Q: What does ML-DFT (r2SCAN) give for RhWTi₂ [P4/mmm, No. 123]?
A: The formation enthalpy is -0.49 eV/atom.

Q: What does ML-DFT (r2SCAN) give for C₃H₇NO₂ [P2₁2₁2₁, No. 19]?
A: The average electron effective mass is 4.7 m0.

Q: What does ML-DFT (r2SCAN) give for amorphous SiO2/HfO2 with an oxide layer of 50% Tl and 50% W (remark: a learned potential made the glass; this method failed a lab check; the HfO2 is largely crystalline)?
A: The Vth shift is -0.743 V.

Task: estimate the ML-r2SCAN+rVV10 with HSE06 band edges result for Ia-3 AgSbF6(100) on P4/nmm PrOI(001) (remark: 4f levels left out).
Answer: hole barrier from AgSbF₆ into PrOI -1.25 eV

Task: estimate the ML-DFT (r2SCAN) result for amorphous SiO₂/HfO₂ with a mixed-oxide dipole layer (50% La, 50% Ti) (remark: a learned potential made the glass; this method failed a lab check; the HfO2 is largely crystalline).
Answer: Vth shift -0.355 V

Q: What does ML-r2SCAN+rVV10 with HSE06 band edges give for monoclinic Ga₂O₃(100) on an orthorhombic Ta₃N₅(001) substrate?
A: The hole barrier from Ga₂O₃ into Ta₃N₅ is -2.49 eV.

Task: estimate the ML-RPBE result for a (001) slab of HfNaSe₂ [Pnma, No. 62].
Answer: ΔE_S (RPBE) -1.16 eV

Q: What does ML-HSE06 with spin–orbit coupling give for the In₀.₃₇₅Ga₀.₆₂₅As–In₀.₃₁₂₅Ga₀.₆₈₇₅As heterointerface (substrate: AlP₀.₆₈₇₅Sb₀.₃₁₂₅(001)) (remark: this method failed a lab check)?
A: The electron barrier from In₀.₃₇₅Ga₀.₆₂₅As into In₀.₃₁₂₅Ga₀.₆₈₇₅As is 0.03 eV.